Estimates, from a fitted model

Columns: ML-estimated band gap [eV]; ML-estimated optical dielectric constant
Cu₀.₆₅Ga₀.₆₁₅Ge₀.₃₆₇₅Si₀.₀₀₇₅S₂ | 2.34, 6.4
Ba₃Al₂CrO₉ | 2.33, 3.58
Gd₂In₀.₇₅Al₀.₂₅SbO₇ | 4.73, 4.06
Bi₁.₄Br₉Rb₃Sb₀.₆ | 2.37, 4.25
CuAl0.24Ga0.76Te2 | 1.43, 9.1
Cs2Sb0.49AgBi0.51Br6 | 2.15, 4.90
Ba₂IrMoO₆ | 0.80, 7.0
Mn₀.₁₉Ga₁.₈₁O₃ | 4.12, 3.65
MnGaO₂ (R-3m, No. 166) | 2.60, 4.65
Ba₃HoScO₆ | 4.28, 3.92
Al₁.₈₄Sb₀.₁₆SiO₅ | 6.51, 2.80
Rb₂CdBr₄ | 4.14, 2.84
CePSO | 1.43, 6.8
Gd₂CI₂ | 0.45, 8.5
CsMoO₁₃Re₂Sb | 2.87, 3.92
Cd₃Te₄ | 1.10, 9.6